Calculated results with some random noise added

{"compound": "alpha-aluminium oxide", "system": "Ge-C pair (Ge(Al)–C(Al))", "method": "approximate HSE", "remark": "C_Al–Ge_Al(-2) has rearranged away from the named sites; the host may rearrange around C_Al–Ge_Al(-2); C_Al–Ge_Al(-3) has rearranged away from the named sites; the host may rearrange around C_Al–Ge_Al(-3)", "E(2−/3−) - E_VBM [eV]": 5.92}
{"compound": "monoclinic ordered Hf₀.₅Zr₀.₅O₂", "space_group": "No. 7", "system": "vacancy-vacancy pair (Vac(O)–Vac(Hf)), an ordered alloy", "method": "approximate HSE", "remark": "the host may rearrange around v_Hf–v_O(0)", "E(0/2−) - E_VBM [eV]": 1.62}
{"compound": "HfO2", "space_group": "Pca21", "system": "Ta on Hf's site next to Zr on Hf's site", "method": "approximate HSE", "remark": "some electrons of Ta_Hf–Zr_Hf(-4) may be the host's own; some electrons of Ta_Hf–Zr_Hf(-5) may be the host's own; Ta_Hf–Zr_Hf(-5) may not be converged", "E(4−/5−) - E_VBM [eV]": 5.66}
{"compound": "rutile stannic oxide", "system": "vacancy-vacancy pair (Vac(Sn)–Vac(O))", "method": "approximate HSE", "remark": "the host may rearrange around v_O–v_Sn(+1); v_O–v_Sn can rearrange into a lower defect", "E(+/−) - E_VBM [eV]": 1.21}
{"compound": "monoclinic zirconium oxide", "system": "Ge-Ga pair (Ge(Zr)–Ga(Zr))", "method": "approximate HSE", "remark": "the host may rearrange around Ga_Zr–Ge_Zr(+1); the host may rearrange around Ga_Zr–Ge_Zr(+2)", "E(2+/+) - E_VBM [eV]": 0.85}
{"compound": "3C-silicon carbide", "space_group": "No. 216", "system": "H-B pair (Hᵢ–B(C))", "method": "approximate HSE", "E(+/0) - E_VBM [eV]": 0.03}
{"compound": "hexagonal lanthanum(III) oxide", "space_group": "No. 164", "system": "Si-N pair (Si(La)–N(O))", "method": "approximate HSE", "remark": "N_O–Si_La(+5) may not be converged", "E(5+/3+) - E_VBM [eV]": 1.58}
{"compound": "beta-Ga2O3", "space_group": "C2/m", "system": "F on O's site next to Ge on Ga's site", "method": "approximate HSE", "E(2+/0) - E_VBM [eV]": 3.75}